Machine-learning estimates, not calculations

[estimated r2SCAN+rVV10] cubic Th (111) on a rhombohedral B13C2 (0001) substrate: interface separation energy = 4.04 J/m^2